None of the values below was calculated or measured; each is a machine-learned estimate of what the named method would yield. Some random noise has been added.

For Mo(110) on Si-ended CoSi(111) (FeSi structure) with 2.0 atoms of Si per square nanometre where the two meet (remark: not checked against measurements), the relaxed work of separation (impurity left on the energetically preferred surface) expected from ML-predicted r2SCAN is 3.36 J/m2.
At the ML-predicted HSE06 level, the defect binding energy (pair and separate parts all uncharged, positive means bound) for a defect pair in zinc-blende BAs with substitutional Cd on the B site next to Sc at an interstitial site is 2.1 eV.
For an extra Ni atom between lattice sites next to a single Zr interstitial in polar orthorhombic HfO2 (remark: all defects neutral), the pairwise binding energy at the ML-predicted HSE06 level of theory is 0.70 eV.
Within the ML-predicted r2SCAN approximation, the segregation energy (minimum dopant energy over interface sites minus its energy within the semiconductor) for the Zn interstitial in the interfacial region of amorphous Al0.5Ca0.5O0.91N0.23/Si3Ge(001) (remark: an idealized interface; a learned potential made the glass) takes the value about -1.95 eV.
For reference, the ML-predicted HSE06 binding energy (cost of moving the two defects far apart, all species neutral) for the Mg-on-Al substitution and one Mo atom in place of a host Al atom on neighbouring sites in α-Al2O3 is 1.93 eV.
